Machine-learning estimates, not calculations

At the ML-r²SCAN+rVV10 level, Cu3Au-type HfIr3(110) grown on orthorhombic Pd2B(010) shows an ideal work of separation (W_sep) of 3.91 J m⁻².
At the ML-r²SCAN+rVV10 level, face-centered cubic Pt(100) grown on hexagonal Ta2AlC(0001) shows an ideal work of separation (W_sep) of 7 J m⁻².
At the ML-r²SCAN+rVV10 level, 4H SiC(0001)B grown on orthorhombic Na2PtO2(011) shows an ideal work of separation (W_sep) of 1.82 J m⁻².
According to ML-r²SCAN+rVV10, P-3m1 CaMg2As2(0001) on Fd-3m C(111) has an ideal work of separation (W_sep) of 1.84 J m⁻².
At the ML-r²SCAN+rVV10 level, a film of Cu(001) on TiO2-terminated SrTiO3(001) (remark: this method failed a lab check: a work of adhesion's change between two substrates) shows a separation work of 1.23 J m⁻².
According to ML-r²SCAN+rVV10, tetragonal Zr9S2(001) grown on tetragonal BaS3(001) (remark: this method failed a lab check: work of separation) has an ideal work of separation (W_sep) of 3.7 J m⁻².
At the ML-r²SCAN+rVV10 level, I4/mmm SrGa4(112) on Fm-3m Ir2P(100) shows an ideal work of separation (W_sep) of 3.9 J m⁻².
According to ML-r²SCAN+rVV10, tetragonal TaRu(111) grown on trigonal Ti6O(0001) has an ideal work of separation (W_sep) of 5.05 J m⁻².
At the ML-r²SCAN+rVV10 level, CuAu-type NbIr(101) grown on cubic CoSi2(111) shows an ideal work of separation (W_sep) of 4.13 J m⁻².
According to ML-r²SCAN+rVV10, cubic CsAu(110) grown on rhombohedral B6P(10-11) has an ideal work of separation (W_sep) of 1.21 J m⁻².
According to ML-r²SCAN+rVV10, P63/mmc Zr2InN(0001) on P6/mmm HfB2(10-11) has an ideal work of separation (W_sep) of 4.38 J m⁻².
At the ML-r²SCAN+rVV10 level, cubic Ba3SnO(100) grown on hexagonal Re(10-10) shows an ideal work of separation (W_sep) of 2.11 J m⁻².
According to ML-r²SCAN+rVV10, body-centered cubic Li(110) grown on L-Mg2NF(001) (remark: this method failed a lab check: work of separation) has an ideal work of separation (W_sep) of 0.94 J m⁻².
According to ML-r²SCAN+rVV10, hexagonal Yb3Si5(10-11) grown on trigonal ZrTe2(0001) has an ideal work of separation (W_sep) of 0.96 J m⁻².
At the ML-r²SCAN+rVV10 level, orthorhombic Ru5Si3(010) grown on tetragonal ZnCN2(110) (remark: this method failed a lab check: work of separation) shows an ideal work of separation (W_sep) of 1.23 J m⁻².
At the ML-r²SCAN+rVV10 level, I4/mcm Fe2B(101) on Cmc21 MoP2(010) shows an ideal work of separation (W_sep) of 3.1 J m⁻².
At the ML-r²SCAN+rVV10 level, P63/mcm Y5Ge3(10-10) on P6/mmm FeSn(20-21) shows an ideal work of separation (W_sep) of 2.38 J m⁻².
According to ML-r²SCAN+rVV10, face-centered cubic Pb(111) grown on hexagonal Mg(0001) has an ideal work of separation (W_sep) of 1.19 J m⁻².
At the ML-r²SCAN+rVV10 level, Fm-3m PtIn2(111) on Pnma Ir2Si(100) shows an ideal work of separation (W_sep) of 2.61 J m⁻².
At the ML-r²SCAN+rVV10 level, tetragonal FeNi(101) grown on trigonal Sc2C(10-10) shows an ideal work of separation (W_sep) of 2.53 J m⁻².
According to ML-r²SCAN+rVV10, R-3m RbLuSe2(10-14) on Pnma PbBr2(001) has an ideal work of separation (W_sep) of 0.43 J m⁻².
At the ML-r²SCAN+rVV10 level, orthorhombic MgB4(101) grown on hexagonal BaAgP(10-10) shows an ideal work of separation (W_sep) of 1.27 J m⁻².
According to ML-r²SCAN+rVV10, cubic perovskite KTaO3(110) grown on hexagonal WS2(0001) has an ideal work of separation (W_sep) of 0.3 J m⁻².
At the ML-r²SCAN+rVV10 level, a film of W(110) on TiAl-terminated Ti3AlN(001) (remark: this method has passed no lab check, and failed one on pairs that react) shows a separation work of 4.19 J m⁻².